Estimates from a network trained on simulations for known or invented materials:

crystal & symmetry & case & functional & result \\
\hline
tetragonal MgCdGe$_{2}$P$_{4}$ & I$\bar{4}$ & - & ML-r2SCAN+rVV10 & average LTC at 300 K excluding isotope scattering, from r2SCAN Boltzmann transport calculations 14.7 W/(m·K) \\
orthorhombic K$_{2}$Zn$_{2}$Ge$_{5}$P$_{6}$ & Pmm2 & - & ML-r2SCAN & average LTC at 300 K excluding isotope scattering, from r2SCAN Boltzmann transport calculations 2.88 W/(m·K) \\
orthorhombic Co$_{4}$Bi$_{4}$Se$_{3}$SO$_{24}$ & C222$_{1}$ & absolute temperature 300 K & ML-r2SCAN+U & k$_{L}$ (no isotope scattering) 1.08 W/(m·K) \\
orthorhombic ordered Mg$_{0.5}$Zn$_{0.5}$As & Pca2$_{1}$ & absolute temperature 300 K & ML-r2SCAN+rVV10 & k$_{L}$ (no isotope scattering) 2.68 W/(m·K) \\
rhombohedral NaBa$_{7}$Bi$_{3}$Se$_{3}$ & R3 & temperature: 300 & ML-r2SCAN & average LTC at 300 K excluding isotope scattering, from r2SCAN Boltzmann transport calculations 0.86 W/(m·K) \\
triclinic CaB$_{2}$SeO$_{6}$ & P1 & absolute temperature 300 K & ML-r2SCAN & k$_{L}$ (no isotope scattering) 3.16 W/(m·K) \\
hexagonal Gd$_{7}$YO$_{16}$ & P$\bar{6}$2m & absolute temperature 300 K & ML-r2SCAN & k$_{L}$ (no isotope scattering) 7.3 W/(m·K) \\
rhombohedral LaAuO$_{2}$ & R$\bar{3}$m & temperature: 300 & ML-r2SCAN & average LTC at 300 K excluding isotope scattering, from r2SCAN Boltzmann transport calculations 8.6 W/(m·K) \\
matlockite-type barium hydride bromide & - & absolute temperature 300 K & ML-r2SCAN & k$_{L}$ (no isotope scattering) 2.94 W/(m·K) \\
orthorhombic Mg$_{2}$ZnO$_{3}$ & Cmc2$_{1}$ & temperature: 300 & ML-r2SCAN & average LTC at 300 K excluding isotope scattering, from r2SCAN Boltzmann transport calculations 33 W/(m·K) \\
orthorhombic Mg$_{4}$Si$_{3}$SnAs$_{4}$P$_{4}$ & I2$_{1}$2$_{1}$2$_{1}$ & - & ML-r2SCAN+rVV10 & average LTC at 300 K excluding isotope scattering, from r2SCAN Boltzmann transport calculations 12.9 W/(m·K) \\
rhombohedral ZnBeSe$_{2}$ & R3m & temperature: 300 & ML-r2SCAN+rVV10 & average LTC at 300 K excluding isotope scattering, from r2SCAN Boltzmann transport calculations 26.9 W/(m·K) \\
trigonal Mn$_{3}$Ti$_{2}$TcO$_{9}$ & P3c1 & absolute temperature 300 K & ML-r2SCAN & k$_{L}$ (no isotope scattering) 4.7 W/(m·K) \\
trigonal GeAt$_{2}$ & P$\bar{3}$m1 & absolute temperature 300 K & ML-r2SCAN & k$_{L}$ (no isotope scattering) 1.17 W/(m·K) \\
Mg2Cu3Hg3O8 & P212121 & at 300 K & ML-r2SCAN & k$_{L}$ (no isotope scattering) 2.85 W/(m·K) \\
tetragonal RaNa$_{10}$Y$_{2}$Mo$_{8}$O$_{34}$ & I4$_{1}$/a & - & ML-r2SCAN & average LTC at 300 K excluding isotope scattering, from r2SCAN Boltzmann transport calculations 0.92 W/(m·K) \\
tetragonal ZnZrTeO$_{6}$ & P4$_{2}$nm & temperature: 300 & ML-r2SCAN & average LTC at 300 K excluding isotope scattering, from r2SCAN Boltzmann transport calculations 5.7 W/(m·K) \\
orthorhombic Pb$_{3}$O$_{2}$Br$_{2}$ & Pnma & absolute temperature 300 K & ML-r2SCAN & k$_{L}$ (no isotope scattering) 0.73 W/(m·K) \\
triclinic K$_{2}$ZrAs$_{2}$O$_{6}$ & P$\bar{1}$ & absolute temperature 300 K & ML-r2SCAN & k$_{L}$ (no isotope scattering) 1.45 W/(m·K) \\
monoclinic Cs$_{3}$Ce$_{2}$MgAlSe$_{8}$ & C2/c & temperature: 300 & ML-r2SCAN+rVV10 & average LTC at 300 K excluding isotope scattering, from r2SCAN Boltzmann transport calculations 0.73 W/(m·K) \\
tetragonal Cs$_{4}$Tl$_{2}$ZnCu$_{3}$F$_{14}$ & I4/mmm & absolute temperature 300 K & ML-r2SCAN & k$_{L}$ (no isotope scattering) 0.82 W/(m·K) \\
orthorhombic gallium oxyhydroxide (GaO(OH)) & Pnma & - & ML-r2SCAN & average LTC at 300 K excluding isotope scattering, from r2SCAN Boltzmann transport calculations 12.2 W/(m·K) \\
RbGaSi2O6 & C2/c, monoclinic & at 300 kelvin & ML-r2SCAN & k$_{L}$ (no isotope scattering) 5.4 W/(m·K) \\
MnIn2O4 & I41/amd & at 300 K & ML-r2SCAN+U & k$_{L}$ (no isotope scattering) 14.9 W/(m·K) \\
monoclinic Ca$_{3}$Pm$_{2}$PuCu$_{3}$Te$_{9}$ & P2$_{1}$/m & absolute temperature 300 K & ML-r2SCAN+rVV10 & k$_{L}$ (no isotope scattering) 1.11 W/(m·K) \\
hexagonal NbICl & P$\bar{6}$2m & absolute temperature 300 K & ML-r2SCAN & k$_{L}$ (no isotope scattering) 5.5 W/(m·K) \\
orthorhombic Lu$_{4}$Cd$_{3}$MoO$_{12}$ & Aea2 & absolute temperature 300 K & ML-r2SCAN & k$_{L}$ (no isotope scattering) 2.22 W/(m·K) \\
orthorhombic zinc hydride (ZnH$_{2}$) & Ibam & - & ML-r2SCAN & average LTC at 300 K excluding isotope scattering, from r2SCAN Boltzmann transport calculations 4.7 W/(m·K) \\
trigonal strontium zinc niobate (Sr$_{3}$ZnNb$_{2}$O$_{9}$) & P$\bar{3}$m1 & temperature: 300 & ML-r2SCAN & average LTC at 300 K excluding isotope scattering, from r2SCAN Boltzmann transport calculations 2.57 W/(m·K) \\
triclinic NiInW$_{2}$O$_{8}$ & P1 & absolute temperature 300 K & ML-r2SCAN+U & k$_{L}$ (no isotope scattering) 5.3 W/(m·K) \\
Al3Zn3Te8Pb2 & R3m & - & ML-r2SCAN+rVV10 & average LTC at 300 K excluding isotope scattering, from r2SCAN Boltzmann transport calculations 1.33 W/(m·K) \\
triclinic PbLa$_{3}$VO$_{8}$ & P$\bar{1}$ & absolute temperature 300 K & ML-r2SCAN & k$_{L}$ (no isotope scattering) 1.92 W/(m·K) \\